Estimated by a model fitted to DFT

## P63/mmc Pt2B(0001) on Pbcn V2C(110)
ML-predicted r2SCAN+rVV10 results
W_sep: 4.75 J/m2

## Fm-3m TiN(100) on P6/mmm CoSn(20-21)
ML-predicted r2SCAN+rVV10 results
W_sep: 1.5 J/m2

## R-3m TlBiTe2(0001) on I222 Ag2BaSnS4(010)
ML-predicted r2SCAN+rVV10 results
W_sep: 0.3 J/m2

## R-3m NaHoS2(0001) on I4/mmm Th2N2Te(101)
ML-predicted r2SCAN+rVV10 results
W_sep: 1.26 J/m2

## Fddd TiSi2(111) on P63/mmc Ti2AlN(0001)
ML-predicted r2SCAN+rVV10 results
W_sep: 3.89 J/m2

## I41/amd Mo2N(100) on Pm-3m HoHg(100)
ML-predicted r2SCAN+rVV10 results
W_sep: 3.14 J/m2

## Pd(111) on CaF2(111) (fluorite structure)
ML-predicted r2SCAN+rVV10 results
remark: this method failed a lab check: a work of adhesion's change between two substrates
W_sep: 0.57 J/m2

## Pm-3m Ni3Si(110) on Im-3m Fe(100)
ML-predicted r2SCAN+rVV10 results
W_sep: 4.47 J/m2

## Cmc21 Y3GaO6(110) on Fdd2 Au2O3(010)
ML-predicted r2SCAN+rVV10 results
W_sep: 1.96 J/m2

## F-43m BeTe(110) on P43212 Cu2S(101)
ML-predicted r2SCAN+rVV10 results
W_sep: 0.54 J/m2

## P4/mmm NbRu(101) on I4/mmm ZrAl3(001)
ML-predicted r2SCAN+rVV10 results
W_sep: 3.97 J/m2

## P4/mmm TiAl(001) on P6/mmm TaB2(10-11)
ML-predicted r2SCAN+rVV10 results
W_sep: 4.76 J/m2

## Fm-3m Rh(111) on C2/m Nb6C5(11-1)
ML-predicted r2SCAN+rVV10 results
W_sep: 4.19 J/m2

## P213 PtAl(110) on Cmcm CsCuO(100)
ML-predicted r2SCAN+rVV10 results
remark: this method failed a lab check: work of separation
W_sep: 1.07 J/m2

## I-42d CuInS2(110) on F-43m SiGe(110)
ML-predicted r2SCAN+rVV10 results
W_sep: 2 J/m2

## P-3m1 CaMg2Bi2(0001) on P-62m CaAgAs(10-10)
ML-predicted r2SCAN+rVV10 results
W_sep: 1.22 J/m2

## Ag(001) in contact with NaTaO3(120) (orthorhombic perovskite type)
ML-predicted r2SCAN+rVV10 results
remark: this method failed a lab check: a work of adhesion's change between two substrates
W_sep: 0.54 J/m2

## P63/mmc Sr(10-11) on Fm-3m NiO(100)
ML-predicted r2SCAN+rVV10 results
remark: this method failed a lab check: work of separation
W_sep: 0.72 J/m2

## F-43m ErAuSn(110) on Fm-3m Na2O(110)
ML-predicted r2SCAN+rVV10 results
W_sep: 1.61 J/m2

## Pm-3m TiRe(110) on I41/amd Sn(110)
ML-predicted r2SCAN+rVV10 results
W_sep: 3.11 J/m2

## Pb(111) in contact with B-terminated AlB2(0001) (aluminium diboride type)
ML-predicted r2SCAN+rVV10 results
remark: this method has passed no lab check, and failed one on pairs that react
W_sep: 1.33 J/m2

## Im-3m Li(110) on Pm-3m CsPbF3(100)
ML-predicted r2SCAN+rVV10 results
remark: this method failed a lab check: work of separation
W_sep: 0.92 J/m2

## Pnma Nb2C(100) on Pmmn RuB2(100)
ML-predicted r2SCAN+rVV10 results
W_sep: 3.69 J/m2

## P21/m HfTe3(001) on Pnma LaInO3(001)
ML-predicted r2SCAN+rVV10 results
remark: this method failed a lab check: work of separation
W_sep: 0.58 J/m2